# Approximate values from a learned model for possibly hypothetical materials (not calculations)

## GdCd₂ [P6/mmm]
ML-DFT (r2SCAN) results
ε2^inter(2 eV): 14.1

## AlCu₂Te₃Pd₃ [C2/m]
ML-DFT (r2SCAN) results
ε2^inter(2 eV): 11.4

## Au₃InSb₈ [R3̄]
ML-r²SCAN+rVV10 results
ε2^inter(2 eV): 31.9

## Ba₂Pd₄Al₅ [P2₁3]
ML-DFT (r2SCAN) results
ε2^inter(2 eV): 14.9